Machine-learning estimates, not calculations

3C-SiC (F-43m), Cl_C-V_C pair by estimated HSE06 → binding energy (positive if they attract) (Cl_C(+3) + v_C(+2) → Cl_C–v_C(+5)) -1.91 eV
wurtzite GaN, vacant N site beside an Y_Ga substitution by ML-HSE06 → pair binding energy at total charge +3 0.42 eV
polar orthorhombic HfO2, Sr on Hf's site next to interstitial Fe by surrogate HSE06 (remark: shallow levels aren't counted) → CBM-referenced depth of ε(0/-1) 3.01 eV
w-AlN, single Fe atom replacing Al immediately neighbouring one Li atom in an interstitial position by ML-estimated HSE06 → binding energy of the -1 complex 1.16 eV
β-Ga2O3, one Re atom in place of a host Ga atom next to Zn occupying one Ga site by ML-HSE06 (remark: shallow levels aren't counted) → ε(+2/+1) referenced to the valence band edge 1.87 eV
bixbyite In2O3 (Ia-3), Sn at a site normally held by In and K on the In sublattice side by side by ML-predicted HSE06 (remark: shallow levels aren't counted) → E(+2/+1) − E_VBM 0.17 eV
crystalline InGaZnO4, with Ga and Zn ordered in rows, germanium on the gallium site next to zinc replacing a gallium atom by ML-estimated HSE06 (remark: shallow levels aren't counted) → (+1/0) level measured from the valence band maximum 0.24 eV
Si-I, As on Si's site next to interstitial Li by ML-estimated HSE06 (remark: shallow levels aren't counted) → ε(+2/0) − E_V 0.89 eV
α-quartz SiO2 (P3221), sodium substituting for silicon next to zirconium substituting for silicon by ML-HSE06 → binding energy (positive if they attract) (between neutral defects) 1.18 eV
α-Al2O3, Cl_i-Mn_i pair by ML-predicted HSE06 → fixed-charge binding energy (q = +1) 1.13 eV
HfZrO4 (Pc), nearest-neighbor pair of zinc replacing a hafnium atom and strontium on the hafnium site, an ordered alloy by ML-estimated HSE06 → complex binding energy, Sr_Hf(0) + Zn_Hf(0) → Sr_Hf–Zn_Hf(0) 1.4 eV
hexagonal La2O3 (P-3m1), single Cl interstitial next to Be on the La sublattice by surrogate HSE06 (remark: shallow levels aren't counted) → transition level below conduction band (+1/0) 4.09 eV
cubic BN, Fe_B substitution next to an extra, interstitial Fe atom by ML-estimated HSE06 (remark: shallow levels aren't counted) → transition level above valence band (+1/0) 3.02 eV
monoclinic ZrO2 (P21/c), nearest-neighbour pair of an extra K atom between lattice sites and one Ba atom in place of a host Zr atom by ML-predicted HSE06 (remark: shallow levels aren't counted) → ε(+1/-1) referenced to the valence band edge 1.45 eV
bulk 2H-MoS2, 1NN complex of Hf substituting for Mo with a single F interstitial by ML-predicted HSE06 (remark: shallow levels aren't counted) → -2/-3 thermodynamic level (from VBM) 1.11 eV
HfSiO4 (I41/amd), interstitial strontium diffusion, zircon-type, charge +2 by estimated HSE06 → hopping barrier for long-range diffusion 0.63 eV